# ML estimates for known or invented materials

Formula  Symmetry  System  Theory  Remark  Result
amorphous In2O3–Ga2O3–ZnO–SnO2 (58.5 mol% In2O3, 11 mol% Ga2O3, 18.6 mol% ZnO, 11.9 mol% SnO2)  -  -  ML-r2SCAN meta-GGA  a learned potential made the glass  dielectric constant κ (static) 15.4
TlInTe2(110) (I4/mcm) grown on CaH2(001) (Pnma)  -  -  ML-r²SCAN+rVV10  this method failed a lab check  ideal work of separation 0.39 J m⁻²
Gd6B (gadolinium boride)  #148  -  ML-r2SCAN meta-GGA  -  predicted bandgap 0.00 eV
FrN2O5PbTi4  #166  -  ML-r²SCAN+rVV10  -  bulk modulus 95 GPa
intermetallic Sc20Sn6Bi3W3  #156  -  ML-r2SCAN meta-GGA  -  bulk modulus 80 GPa
c-BN(001) covered by Sr5Si3  -  -  ML-r²SCAN with HSE06 band edges  this method failed a lab check  n-type SBH 3.16 eV
GaTe monolayer contacted by W(100)  -  -  ML-r²SCAN+rVV10  -  rigid work of separation 3.92 J m⁻²
Ga10In6Pu4S15Te5(001) slab  #5  -  ML-r²SCAN+rVV10  -  surface energy 0.52 J m⁻²
Co2MnSi(110) (Fm-3m)/Zr3N4(100) (Pnma) stack  -  -  ML-r²SCAN+rVV10 with HSE06 band edges  this method failed a lab check  n-type SBH 0.26 eV
Sn3GeS8  P-4  (211) surface  ML-r²SCAN+rVV10  -  surface energy 0.54 J m⁻²
GeO2  #60  indium dopant on a germanium site  ML-DD-RSH-CAM  further charges may be stable  E(0/−) - E_VBM 1.76 eV
C2/m TiO(201) on Fddd Ag2SO4(011)  -  -  ML-r²SCAN+rVV10 with HSE06 band edges  this method failed a lab check  n-type SBH 0.49 eV
β-(AlxGa1−x)2O3 (x = 0.375)/β-Al0.25In0.25Ga1.5O3 heterostructure, pseudomorphic on β-Al1.25Ga0.75O3(010)  -  -  an ML model of a dielectric-dependent hybrid with spin–orbit coupling  this method failed a lab check  conduction-band edge of the second layer above that of the first layer -0.90 eV
amorphous GeO2–TeO2–SiO2–La2O3 (56.1 mol% GeO2, 20.1 mol% TeO2, 18 mol% SiO2, 5.8 mol% La2O3)  -  -  ML-r²SCAN+rVV10  a learned potential made the glass  Young's modulus (Y) 56 GPa
Ga2S3 (gallium sulfide)  #160  neutral vacant sulfur site, S-rich  ML-r²SCAN+rVV10  -  formation enthalpy 1.73 eV
intermetallic NaHgInBi2  #10  -  ML-r²SCAN+rVV10  -  bulk modulus 29.7 GPa
GaAs0.5Sb0.5/In0.25Ga0.75As0.875Sb0.125 on AlAs0.45P0.55(110)  -  -  ML-HSE06 with spin–orbit coupling  this method failed a lab check  valence-band edge of the first layer above that of the second layer 0.32 eV
C-type Dy2O3  -  -  ML-r²SCANh  -  static k value 12.4
amorphous Al2O3-La2O3-Y2O3 (molar ratio 77:13:10)  -  -  ML-r2SCAN meta-GGA  a learned potential made the glass  dielectric constant κ (static) 11.8
amorphous Si0.58Hf0.28Al0.14O1.17N0.5  -  -  ML-r2SCAN meta-GGA  a learned potential made the glass  dielectric constant κ (static) 9.4
NaTl2InCl6  P21/c  at 300 K  ML-r²SCAN+rVV10  -  monoisotopic lattice thermal conductivity 0.43 W/(m K)
Mg2InRuO6  P21/c  -  ML-r²SCAN and HSE06  -  ε_inf 5.24
HfS2 monolayer contacted by HfTe2  -  -  ML-r²SCAN+rVV10  -  rigid work of separation 0.22 J m⁻²
AsBe2P3Si2  #5  niobium dopant on a silicon site  ML-r²SCAN with HSE06 band edges  further charges may be stable  E(+/0) - E_VBM 0.58 eV